Estimated by a model fitted to DFT

{"formula": "silicon", "case": "diffusing Ni interstitials in the +2 charge state", "xc": "ML-r2SCAN", "activation energy for migration [eV]": 0.5}
{"formula": "monoclinic HfO2", "sg": "P21/c", "case": "interstitial F next to interstitial N", "xc": "estimated HSE06", "binding energy (attraction positive) for F_i(-1) + N_i(-1) → F_i–N_i(-2) [eV]": 0.18}
{"formula": "GeO2", "sg": "P42/mnm", "case": "interstitial N atom, q = +3, rutile", "xc": "ML-HSE06", "migration enthalpy [eV]": 1.61}
{"formula": "zinc-blende ZnS", "case": "complex of an extra H atom between lattice sites and the Si-on-Zn substitution at nearest-neighbour separation", "xc": "ML-predicted HSE06", "binding energy of the pair in charge state +3 [eV]": -0.77}
{"formula": "monoclinic ZrO2", "case": "nearest-neighbor pair of an extra, interstitial Cu atom and Mg at a Zr site", "xc": "surrogate HSE06", "remark": "shallow levels aren't counted", "+1/0 charge-state transition energy above the VBM [eV]": 0.99}
{"formula": "In0.5Ga0.5As, with In and Ga in alternate (001) planes (the real alloy is mostly random)", "case": "nearest-neighbor pair of a chlorine interstitial and a tin atom occupying a gallium site", "xc": "ML-HSE06", "remark": "shallow levels aren't counted", "ε(+2/0) measured down from the conduction band edge [eV]": 0.56}
{"formula": "zinc-blende AlAs", "sg": "F-43m", "case": "tantalum in place of one aluminum atom paired with a cobalt atom at an interstitial site", "xc": "ML-predicted HSE06", "remark": "shallow levels aren't counted", "+1/0 ionization level above the VBM [eV]": 1.89}
{"formula": "bixbyite Sc2O3", "case": "complex of As occupying one Sc site and N substituting for O at nearest-neighbour separation", "xc": "ML-HSE06", "binding energy with the Fermi level at mid-gap [eV]": 2.06}